Machine-learning estimates, not calculations

compound, functional, remark, W_sep [J/m²]
Fm-3m NbC(100) on P-3m1 SnS2(0001), ML-predicted r2SCAN+rVV10, this method failed a lab check: work of separation, 0.89
Pmmn TaNi3(100) on Cmce Ga(100), ML-predicted r2SCAN+rVV10, -, 3.32